Rough figures, taken from calculations and perturbed at random

We ran approximate HSE06 on C on O's site next to Zn on Al's site in alpha-Al2O3 (R-3c) (remark: C_O–Zn_Al(+3) has rearranged away from the named sites; C_O(+4) may not be converged) and found that its binding energy (positive if they attract) (C_O(+4) + Zn_Al(-1) → C_O–Zn_Al(+3)) is 3.19 eV.

When Br migration by the interstitial mechanism in HfO2 (P21/c) (monoclinic, charge +1) is calculated with approximate r2SCAN, the migration barrier (within the (1 0 0) plane) is 1.97 eV.